Estimated by a model fitted to DFT

estimated DFT-HSE06 predicts that a vacancy of C next to interstitial Fe in 4H-SiC (space group P63mc) (remark: shallow levels aren't counted) has a trap level E_t − E_v (3+/2+) of 0.2 eV.